Approximate values from a learned model for possibly hypothetical materials.

Within ML-r2SCAN+rVV10, XeF4 (10-2) on top of Ba3P4 (010) (remark: this method failed a lab check) is found to have an ideal work of separation (W_sep) of 3.33 J m-2.

FeAl6 (001) on top of cubic LaAlO3 (110) was studied in ML-r2SCAN+rVV10 (remark: this method failed a lab check), where its ideal work of separation (W_sep) equals 1.53 J m-2.

Within ML-r2SCAN+rVV10, Fm-3m Li2O(111) on C2/m Ca3V2O8(11-2) (remark: this method failed a lab check) is found to have an ideal work of separation (W_sep) of 0.68 J m-2.

Ni3Si (110) on top of BaSe (100) was studied in ML-r2SCAN+rVV10 (remark: this method failed a lab check), where its ideal work of separation (W_sep) equals 1.57 J m-2.

Within ML-r2SCAN+rVV10, Pmc21 InGaN2(100) [wurtzite (11-20)] on P4/nmm PbClF(001) (remark: this method failed a lab check) is found to have an ideal work of separation (W_sep) of 1.17 J m-2.

monoclinic MoO2 (010) on top of GaAs (110) was studied in ML-r2SCAN+rVV10 (remark: this method failed a lab check), where its ideal work of separation (W_sep) equals 0.74 J m-2.

Within ML-r2SCAN+rVV10, I4/mmm Pt2Si(112) on Fm-3m PbSe(111) (remark: this method failed a lab check) is found to have an ideal work of separation (W_sep) of 0.74 J m-2.

R-3m Pt3Te4(0001) on I-42d CaGeN2(001) was studied in ML-r2SCAN+rVV10 (remark: this method failed a lab check), where its ideal work of separation (W_sep) equals 0.84 J m-2.

Within ML-r2SCAN+rVV10, NiAl (110) on top of MgAl2O4 (110) (remark: this method failed a lab check) is found to have an ideal work of separation (W_sep) of 1.31 J m-2.

Ta3S2 (010) on top of Co2MnSn (100) was studied in ML-r2SCAN+rVV10 (remark: this method failed a lab check), where its ideal work of separation (W_sep) equals 1.82 J m-2.

K2S (111) on top of Ba2ZnSb2 (010) was studied in ML-r2SCAN+rVV10 (remark: this method failed a lab check), where its ideal work of separation (W_sep) equals 0.39 J m-2.

ScAs (100) on top of CrO2 (100) was studied in ML-r2SCAN+rVV10 (remark: this method failed a lab check), where its ideal work of separation (W_sep) equals 1.85 J m-2.

TiAl3 (112) on top of Cu (111), lattice match 2 was studied in ML-r2SCAN+rVV10 (remark: this method failed a lab check), where its ideal work of separation (W_sep) equals 3.28 J m-2.

Fd-3m Si(100) on P2/c GdTaO4(010) was studied in ML-r2SCAN+rVV10 (remark: this method failed a lab check), where its ideal work of separation (W_sep) equals 0.97 J m-2.

Within ML-r2SCAN+rVV10, AlB2-type YSi2 (10-10) on top of Si (110) (remark: this method failed a lab check) is found to have an ideal work of separation (W_sep) of 1.96 J m-2.

Yb (110) on top of CaB2O4 (101) was studied in ML-r2SCAN+rVV10 (remark: this method failed a lab check), where its ideal work of separation (W_sep) equals 0.93 J m-2.

Within ML-r2SCAN+rVV10, NiGe (001) on top of GeS (100) (remark: this method failed a lab check) is found to have an ideal work of separation (W_sep) of 0.83 J m-2.

YAg (110) on top of CaS (100) was studied in ML-r2SCAN+rVV10 (remark: this method failed a lab check), where its ideal work of separation (W_sep) equals 0.84 J m-2.

Within ML-r2SCAN+rVV10, Cu3Al (100) on top of Ba2CaWO6 (110) (remark: this method failed a lab check) is found to have an ideal work of separation (W_sep) of 1.24 J m-2.

I41/amd CaCrO4(101) on P3221 SiO2(10-10) was studied in ML-r2SCAN+rVV10 (remark: this method failed a lab check), where its ideal work of separation (W_sep) equals 1.86 J m-2.

Within ML-r2SCAN+rVV10, I-43m Pd16S7(110) on F-43m BP(111)B (remark: this method failed a lab check) is found to have an ideal work of separation (W_sep) of 2.64 J m-2.

Within ML-r2SCAN+rVV10, P4/nmm Bi2OS2(001) on Pm-3m Ca3BiN(110), fit 3 (remark: this method failed a lab check) is found to have an ideal work of separation (W_sep) of 0.70 J m-2.

Within ML-r2SCAN+rVV10, Fm-3m PbSe(111) on Fm-3m Xe(111) (remark: this method failed a lab check) is found to have an ideal work of separation (W_sep) of 0.16 J m-2.

YSb (100) on top of BiGaO3 (100), lattice match 2 was studied in ML-r2SCAN+rVV10 (remark: this method failed a lab check), where its ideal work of separation (W_sep) equals 1.17 J m-2.

ZnO (11-20) on top of LaCuOS (001) was studied in ML-r2SCAN+rVV10 (remark: this method failed a lab check), where its ideal work of separation (W_sep) equals 1.40 J m-2.

BaGeF6 (01-12) on top of InAs (110) was studied in ML-r2SCAN+rVV10 (remark: this method failed a lab check), where its ideal work of separation (W_sep) equals 0.33 J m-2.

Within ML-r2SCAN+rVV10, ZrSi2 (010) on top of WSe2 (0001) (remark: this method failed a lab check) is found to have an ideal work of separation (W_sep) of 1.03 J m-2.

CdAs2 (110) on top of HfS2 (0001) was studied in ML-r2SCAN+rVV10 (remark: this method failed a lab check), where its ideal work of separation (W_sep) equals 0.34 J m-2.

Within ML-r2SCAN+rVV10, BaSi2O5 (100) on top of GeSb2Te4 (0001), lattice match 2 (remark: this method failed a lab check) is found to have an ideal work of separation (W_sep) of 0.22 J m-2.

Within ML-r2SCAN+rVV10, PtTe (0001) on top of PbSe (100) (remark: this method failed a lab check) is found to have an ideal work of separation (W_sep) of 0.43 J m-2.

Within ML-r2SCAN+rVV10, Ca3WO6 (010) on top of BaSnO3 (110) (remark: this method failed a lab check) is found to have an ideal work of separation (W_sep) of 2.85 J m-2.

MoSe2 (0001) on top of triclinic HfZrO4 (001) [baddeleyite (001)] was studied in ML-r2SCAN+rVV10 (remark: this method failed a lab check), where its ideal work of separation (W_sep) equals 0.43 J m-2.